Compound, Functional, Remark, Unrelaxed work of separation [J/m²]
a-ZrO2 with a Mo3Rh metal gate, ML-r2SCAN, a learned potential made the glass, 2.85
"a-Al2O3 with a CaTa metal gate, with 2 interfacial O atoms per nm²", ML-r2SCAN, a learned potential made the glass, 2.77